Machine-learning estimates, not calculations

We ran estimated r2SCAN on interstitial Si diffusion in HfO2 (P21/c) (monoclinic, charge -2) and found that its energy barrier for diffusion (excluding formation) is 1.92 eV.